Machine-learning estimates, not calculations

ML-estimated HSE06 predicts that the Li_Al-Mn_Al complex in wurtzite AlN has a pair binding energy at total charge -3 of -1.06 eV.
ML-estimated HSE06 predicts that Re on Hf's site next to Sc on Hf's site in monoclinic HfO2 has a binding energy with pair and constituents neutral of 3.45 eV.
surrogate HSE06 predicts that a Sb_Si substitution paired with titanium in place of one silicon atom in β-Si3N4 (space group P63/m) (remark: shallow levels aren't counted) has a -1/-2 transition level relative to the CBM (downward) of 1.68 eV.
estimated HSE06 predicts that the nearest-neighbour pair of the P_Si substitutional defect and C at a site normally held by O in hafnon, HfSiO4 has a binding energy of the pair in charge state +7 of -2.03 eV.
ML-estimated HSE06 gives substitutional B on the Si site next to an interstitial O atom in α-quartz SiO2 a complex binding energy for total charge -1 of 0.64 eV.
surrogate r2SCAN predicts that Bi(i) in the -1 charge state in WS2 (space group P63/mmc) (bulk 2H) has an energy barrier for diffusion (excluding formation) of 1.24 eV.
ML-estimated HSE06 gives a nearest-neighbor pair of Zn replacing a Ga atom and a Mg_In substitution in In0.5Ga0.5As, with In and Ga in alternate (001) planes (the real alloy is mostly random) a binding energy (positive if they attract) (Fermi level at the valence band's top) of -0.07 eV.
ML-HSE06 gives one B atom in place of a host La atom paired with a single Ta atom replacing Al at nearest-neighbour distance in rhombohedral LaAlO3 a fixed-charge binding energy (q = -1) of 1.46 eV.
ML-predicted HSE06 predicts that vanadium migration by the interstitial mechanism in SiC (space group F-43m) (3C, charge +1) has a migration barrier of 2.87 eV.
ML-r2SCAN predicts that diffusing Pd interstitials with charge 0 in BeO (wurtzite) has an activation energy for migration of 0.75 eV.
estimated HSE06 predicts that interstitial Br diffusion in GeO2 (space group P42/mnm) (rutile, charge +1) has an energy barrier for diffusion (excluding formation) of 0.66 eV.
ML-HSE06 predicts that a nearest-neighbor pair of a H_i interstitial and a Cr atom at an interstitial site in HfZrO4 (space group Pc) (an ordered alloy) (remark: shallow levels aren't counted) has a (+4/+3) level measured from the valence band maximum of 1.92 eV.